LaZnGe4 in Cmcm
functional: ML-r2SCAN
reflectance (λ = 650 nm): 63.3 %

Ni3Zn2Al in Cmmm, no. 65
functional: ML-r2SCAN
reflectance (λ = 650 nm): 60.5 %

YNiGa6 in P4/mmm, no. 123
functional: ML-r2SCAN
reflectance (λ = 650 nm): 58.3 %

Ba2MgPt3Pd4 in P-4m2, no. 115
functional: ML-r²SCAN+rVV10
reflectance (λ = 650 nm): 53.0 %

Y6Hf5Ti4V4In3Si8 in R-3m, no. 166
functional: ML-r2SCAN
reflectance (λ = 650 nm): 50.5 %

LaMg4Rh2 in P42/mnm
functional: ML-r2SCAN
reflectance (λ = 650 nm): 62.3 %

Sr2CaAl2Sn2 in Immm, no. 71
functional: ML-r2SCAN
reflectance (λ = 650 nm): 44.3 %

AuFeGa2 in Cmcm
functional: ML-r2SCAN
reflectance (λ = 650 nm): 58.9 %